Approximate values from a learned model for real and hypothetical materials (not simulated directly).

When MnSr3O4 in Pmn2_1, No. 31 is calculated with ML-r²SCAN, the energy gain of the FM state over the most stable alternative spin configuration is -23 meV per magnetic atom.
We ran ML-r²SCAN on VCrIr3 in P-1 and found that its energy gain of the FM state over the most stable alternative spin configuration is -113 meV per magnetic atom.